Estimated by a model fitted to DFT

According to ML-estimated HSE, the Sn-Nb pair (SnGa–NbGa) in zinc-blende GaAs [F4̄3m] has a complex binding energy for neutral defects (energy cost of separating the pair) of 0.09 eV.

According to ML-HSE, the Li-Co pair (Liᵢ–Coᵢ) in monoclinic HfO₂ has a complex binding energy for EF at midgap (energy cost of separating the pair) of -0.07 eV.

According to estimated HSE, the Fe-B pair (FeZn–BGa) in InGaZnO₄ [P2/m] (an ordered alloy) has a complex binding energy for neutral defects (energy cost of separating the pair) of 0.15 eV.

According to ML-HSE, the Cr-Sr pair (Crᵢ–Sr(Ga)) in monoclinic Ga₂O₃ has a complex binding energy for EF at the CBM (energy cost of separating the pair) of 0.29 eV.

According to ML-HSE, the Si-C pair (SiLa–CLa) in hexagonal La₂O₃ [P3̄m1] has a complex binding energy for (C(La)–Si(La))⁴⁺ formed from C(La)³⁺ + Si(La)⁺ (energy cost of separating the pair) of 0.82 eV.

According to ML-predicted HSE, the Mn-Na pair (Mnᵢ–Na(B)) in cubic BAs [F4̄3m] has a complex binding energy for (Na(B)–Mnᵢ)⁺ formed from Na(B)⁰ + Mnᵢ⁺ (energy cost of separating the pair) of 0.91 eV.

At the ML-predicted HSE level, the Se-O pair (SeN–ON) in 2H-AlN shows a complex binding energy for EF at the VBM (energy cost of separating the pair) of -0.49 eV.

At the estimated HSE level, the O-Na pair (ON–NaB) in hexagonal BN shows a complex binding energy for neutral defects (energy cost of separating the pair) of 6.71 eV.

According to ML-estimated HSE, the Te-As pair (TeC–AsC) in 3C-SiC [F4̄3m] has a complex binding energy for (As(C)–Te(C))³⁺ formed from As(C)⁺ + Te(C)²⁺ (energy cost of separating the pair) of -1.01 eV.

At the ML-predicted HSE level, In on Ti's site next to Nb on Ti's site in rutile TiO2 [P42/mnm] shows a complex binding energy for neutral defects (energy cost of separating the pair) of 2.91 eV.

According to ML-estimated HSE, the N-In pair (NS–InMo) in molybdenite (MoS₂) [P6₃/mmc] has a complex binding energy for EF at the VBM (energy cost of separating the pair) of 0.26 eV.

At the surrogate HSE level, the vacancy-Ca pair (VN–CaSi) in β-Si₃N₄ [P6₃/m] shows a complex binding energy for (Ca(Si)–V(N))²⁻ formed from Ca(Si)²⁻ + V(N)⁰ (energy cost of separating the pair) of 2.31 eV.

According to ML-predicted HSE, the Cd-As pair (CdHf–AsHf) in HfZrO₄ [Pc] (an ordered alloy) has a complex binding energy for (As(Hf)–Cd(Hf))⁵⁻ formed from As(Hf)³⁻ + Cd(Hf)²⁻ (energy cost of separating the pair) of -0.44 eV.

At the ML-predicted HSE level, the C-Al pair (CHf–AlSi) in hafnon (HfSiO₄) shows a complex binding energy for (Al(Si)–C(Hf))⁴⁻ formed from Al(Si)⁻ + C(Hf)³⁻ (energy cost of separating the pair) of -0.38 eV.

According to ML-predicted HSE, the Cu-In pair (Cuᵢ–In(C)) in cubic diamond (C) has a complex binding energy for (In(C)–Cuᵢ)⁰ formed from In(C)⁻ + Cuᵢ⁺ (energy cost of separating the pair) of 1.75 eV.

At the ML-estimated HSE level, Ga on Zr's site next to In on Zr's site in monoclinic ZrO2 [P21/c] shows a complex binding energy for (Ga(Zr)–In(Zr))⁺ formed from Ga(Zr)⁺ + In(Zr)⁰ (energy cost of separating the pair) of 1.3 eV.

According to surrogate HSE, the vacancy-Se pair (VO–SeO) in alpha-Al₂O₃ has a complex binding energy for (Se(O)–V(O))⁴⁺ formed from Se(O)²⁺ + V(O)²⁺ (energy cost of separating the pair) of -0.37 eV.

At the ML-HSE level, the Hf-B pair (HfGa–BGa) in wurtzite GaN [P6₃mc] shows a complex binding energy for neutral defects (energy cost of separating the pair) of 0.16 eV.

At the surrogate HSE level, the Fe-Sc pair (Feᵢ–Sc(Ce)) in ceria (CeO₂) [Fm3̄m] shows a complex binding energy for (Sc(Ce)–Feᵢ)⁻ formed from Sc(Ce)⁻ + Feᵢ⁰ (energy cost of separating the pair) of 0.63 eV.

At the ML-predicted HSE level, the Si-Re pair (SiIn–ReIn) in zinc-blende InP shows a complex binding energy for neutral defects (energy cost of separating the pair) of 0 eV.

According to ML-HSE, the Cu-Ca pair (CuSi–CaSi) in alpha-quartz SiO₂ has a complex binding energy for (Ca(Si)–Cu(Si))⁰ formed from Ca(Si)⁰ + Cu(Si)⁰ (energy cost of separating the pair) of 2.79 eV.

At the ML-estimated HSE level, N on O's site next to interstitial Li in tetragonal SrTiO3 [I4/mcm] shows a complex binding energy for neutral defects (energy cost of separating the pair) of 1.94 eV.

According to ML-HSE, the Mo-Ca pair (MoIn–CaIn) in bixbyite In₂O₃ has a complex binding energy for (Ca(In)–Mo(In))⁺ formed from Ca(In)⁻ + Mo(In)²⁺ (energy cost of separating the pair) of 0.97 eV.

According to surrogate HSE, the Cr-vacancy pair (Crᵢ–V(Ge)) in α-quartz GeO₂ has a complex binding energy for (V(Ge)–Crᵢ)²⁻ formed from V(Ge)²⁻ + Crᵢ⁰ (energy cost of separating the pair) of 5.45 eV.